Properties predicted by machine learning for materials that may not exist.

ML-r2SCAN+rVV10 with HSE06 band edges run on Pt(111)/Bi2O3(−101) finished: n-type Schottky barrier height = 2.04 eV
ML-r2SCAN with HSE06 band edges run on BaPr2MgZn2S7 (I4/mcm, No. 140), Ba-site K (remark: further charges may be stable; 4f levels left out) finished: E(0/-1) - E_VBM = 0.17 eV
ML-r2SCAN+rVV10 with HSE06 band edges run on Pnma NiSi(111) on P63mc HgO(10-10) (remark: this method failed a lab check) finished: n-type Schottky barrier height = -0.69 eV
ML-r2SCAN+rVV10 run on amorphous In64Si9Sb22S5 (remark: a learned potential made the glass) finished: E-modulus = 40.9 GPa
an ML model of a dielectric-dependent hybrid + SOC run on NaNb0.25Sb0.75O3/Ca0.5Pb0.5SnO3 on LSAT(001) (remark: this method failed a lab check) finished: CBM of Ca0.5Pb0.5SnO3 relative to NaNb0.25Sb0.75O3 = 0.67 eV
ML-r2SCAN+rVV10 with HSE06 band edges run on hexagonal Mg(10-11)/chalcopyrite CaGeN2(100) interface (remark: this method failed a lab check) finished: n-type Schottky barrier height = 1.86 eV
ML-DFT-HSE06 run on C10H12MnO4P (P-1, No. 2) finished: ion-clamped dielectric constant = 2.80
ML-r2SCAN+rVV10 with HSE06 band edges run on cubic InP(110) grown on tetragonal SrHBr(001) finished: VBM of InP relative to SrHBr = 1.48 eV
ML-DFT-r2SCAN run on alpha-calcium fluoride, (100)-oriented surface finished: surface formation energy = 0.69 J/m²
ML-RPBE run on Y2Ni3AsGe4 (P4mm, No. 99), (110)-oriented surface finished: RPBE adsorption energy of N = 0.04 eV
ML-DFT-r2SCAN run on InGa3Te4 (P21/c) finished: high-frequency dielectric constant ε_∞ (r2SCAN) = 8.4
ML-r2SCAN+rVV10 run on orthorhombic Ca3AsN(110) grown on trigonal SiO2(10-10) (remark: this method failed a lab check) finished: separation work = 2.63 J/m²